ML estimates for known or invented materials

Calculations on amorphous Zr74Ba17Al9 oxynitride with 12% N with ML-r2SCAN+rVV10 (remark: a learned potential made the glass) yield an E of 109 GPa.
With ML-r2SCAN+rVV10, we obtain for a-Hf0.64Ti0.27Si0.05La0.04O1.98 (remark: a learned potential made the glass) a density (d) of 7.60 g cm⁻³.
Calculations on niobium vacancy diffusion in Sr2Nb4Al3B3 [No. 15] (path: the easiest) with ML-r2SCAN on a learned potential's paths yield a migration barrier of 2.80 eV.
Calculations on a-SiAlOxNy (Si:Al = 56:44, O:N = 76:24) with ML-DFT (r2SCAN) (remark: a learned potential made the glass) yield a form. energy of -2.48 eV atom⁻¹.
Calculations on Hg in Ni at 500 K with ML-DFT (r2SCAN) yield a free energy of grain boundary segregation of -0.81 eV.
Calculations on Cu7NiH16 [No. 12] with ML-r2SCAN+U yield an incompressibility of 61 GPa.
Calculations on Ag2Au2Zn [No. 59] with ML-DFT (r2SCAN) yield an estimated band-gap energy of 0.00 eV.
Calculations on Li4NCl [P4/mmm] with ML-DFT (r2SCAN) yield an estimated band-gap energy of 2.15 eV.
With ML-DFT (r2SCAN), we obtain for GePd3Pt2 [No. 65] an incompressibility of 202 GPa.
Calculations on a-Te0.48Al0.39Sr0.13O1.675 with ML-DFT (r2SCAN) (remark: a learned potential made the glass) yield a form. energy of -2.25 eV atom⁻¹.
With ML-r2SCAN+rVV10 with HSE06 band edges, we obtain for the yttrium(0001)–monolayer MoSSe (S side down) interface (remark: this method failed a lab check) a φBn of 0.57 eV.
Calculations on RhPb2 on 6H-SiC(000-1) with ML-r2SCAN with HSE06 band edges (remark: this method failed a lab check) yield a φBn of 1.18 eV.
With ML-r2SCAN+U, we obtain for Tl2Zn6Mo8O31 [No. 159] an effective hole mass of 11.1 m_0.
With ML-DFT (r2SCAN), we obtain for Pd2As in contact with 3C-SiC(001) an interfacial energy of 0.86 J/m2.
With ML-r2SCAN+rVV10, we obtain for TlCl3·6H2O [P21/c] an effective hole mass of 6.9 m_0.
Calculations on V7PtN2 [No. 225] with ML-DFT (r2SCAN) yield an estimated band-gap energy of 0.00 eV.
Calculations on amorphous Si56Ba44 oxynitride with 72% N with ML-r2SCAN+rVV10 (remark: a learned potential made the glass) yield an energy of formation from the elements of -1.77 eV atom⁻¹.
Calculations on Mo3O5 [No. 2] with ML-r2SCAN+U and HSE06 yield a static dielectric constant of 16.8.
Calculations on P6/mmm ThNi2(10-10) on Fm-3m CaO(100), fit 2 with ML-r2SCAN+rVV10 with HSE06 band edges (remark: this method failed a lab check) yield a φBn of 2.07 eV.
Calculations on NaIrSe2 [No. 227] with ML-r2SCAN+rVV10 yield an effective hole mass of 1.80 m_0.
Calculations on Sr2CuTaSe5 [No. 36] with ML-DFT (r2SCAN) yield an enthalpy of formation of -1.40 eV atom⁻¹.
Calculations on NiBi2 in contact with gallium antimonide (110) with ML-DFT (r2SCAN) yield an interfacial energy of 0.44 J/m2.
Calculations on ZrAg on ZnSe(001) with ML-r2SCAN with HSE06 band edges (remark: this method failed a lab check) yield a φBn of 0.76 eV.
Calculations on a-Ti0.54B0.46O1.77 with ML-r2SCAN+rVV10 (remark: a learned potential made the glass) yield an E of 81 GPa.
With ML-r2SCAN+rVV10, we obtain for Rb6ICl5 [I212121] an estimated band-gap energy of 4.67 eV.
With ML-DFT (r2SCAN), we obtain for amorphous Al69Hf31 oxynitride with 5% N (remark: a learned potential made the glass) a static dielectric constant of 12.1.
With ML-RPBE, we obtain for the (111) face of IrMgNi4 [No. 216] a RPBE ΔE_ads(*N) of -0.33 eV.
With ML-DFT (PBEsol), we obtain for Ti5AlFe3CuIr2 [No. 139] an electrical resistivity at 300 K of 26.9 μΩ cm.
With ML-r2SCAN+rVV10 with HSE06 band edges, we obtain for strontium on the cadmium site (Sr_Cd) in CdInPS [No. 160] (remark: further charges may be stable) an ε(+/0) − Ev of 0.06 eV.
With ML-r2SCAN+rVV10, we obtain for Ca3P2 [No. 12] a static dielectric constant of 14.8.
With ML-r2SCAN with HSE06's shift, we obtain for a-SiBLaOxNy (Si:B:La = 62:28:10, O:N = 67:33) (remark: a learned potential made the glass; this method failed a lab check) an estimated Tauc gap of 5.26 eV.
With ML-TASK, we obtain for NaYZrS4 [No. 10] an estimated band-gap energy of 2.17 eV.